Sr4Mn3GaSn8 (P1) by ML-r2SCAN meta-GGA → absorptive part of the interband relative permittivity at 0.75 eV 30.0